Rough figures, taken from calculations and perturbed at random

[approximate HSE06 hybrid DFT] corundum (Al2O3), Si–C complex (Si_Al–C_Al): pairing energy (energy cost of separating the pair) for C_Al[2+] + Si_Al[+] ⇌ (C_Al-Si_Al)[3+] = -0.39 eV
[approximate HSE06 hybrid DFT] wurtzite GaN in P63mc, Fe on Ga's site next to a vacancy of Ga: pairing energy (energy cost of separating the pair) for EF at midgap = 0.25 eV
[approximate HSE06 hybrid DFT] 4H-SiC, vacancy–Al complex (Vac_Si–Al_Si) (remark: Al_Si–v_Si can rearrange into a lower defect; v_Si can rearrange into a lower defect): pairing energy (energy cost of separating the pair) for Al_Si[−] + Vac_Si[−] ⇌ (Al_Si-Vac_Si)[2−] = -0.14 eV
[approximate HSE06 hybrid DFT] monoclinic HfO2, Ti–C complex (Ti_Hf–C_O) (remark: C_O–Ti_Hf(+6) may not be converged; the host may rearrange around C_O(+6); C_O(+6) may not be converged): pairing energy (energy cost of separating the pair) for C_O[6+] + Ti_Hf[0] ⇌ (C_O-Ti_Hf)[6+] = 1 eV